Calculated results with some random noise added

| compound | symmetry | system | method | remark | (0/-) thermodynamic transition level above the valence band edge [eV] |
|---|---|---|---|---|---|
| monoclinic HfO2 | P21/c | Ca on Hf's site next to Ca on Hf's site | approximate HSE06 hybrid DFT | the host may rearrange around Ca_Hf–Ca_Hf(0); the host may rearrange around Ca_Hf–Ca_Hf(-1) | 1.21 |